# Approximate values from a learned model for materials that may not exist (not calculations)

When rhombohedral RbSmS$_{2}$ (0001) deposited on half-Heusler ZrCoBi (100) is calculated with ML-r2SCAN+rVV10 with HSE06 band edges (remark: 4f levels left out), the valence-band edge of RbSmS$_{2}$ above that of ZrCoBi is 0.26 eV. When P21/m HfS3(001) on Pna21 BeSiN2(010) is calculated with ML-r2SCAN+rVV10 with HSE06 band edges, the valence-band edge of HfS$_{3}$ above that of BeSiN$_{2}$ is 0.42 eV. When I-43m K3NbO4(100) on F-43m GaAs(110) is calculated with ML-r2SCAN+rVV10 with HSE06 band edges, the valence-band edge of K$_{3}$NbO$_{4}$ above that of GaAs is -1.77 eV. When cubic LiCl (100) deposited on orthorhombic RbO (011) is calculated with ML-r2SCAN+rVV10 with HSE06 band edges, the valence-band edge of LiCl above that of RbO is -5.18 eV.